Values estimated by a neural network for materials that may not exist (not simulated directly):

The (001) surface of RbCa3FeCo3O13 (P21) was studied in ML-DFT (r2SCAN), where its adsorption energy of NH3 by r2SCAN equals -1.00 eV.
Within an ML model of the study of adsorption in HSE06 (starting from r²SCAN+rVV10's structures), the (10-10) surface of K16Mg3ZnPd4S16 (P63) is found to have an adsorption energy of O by HSE06 of 1.47 eV.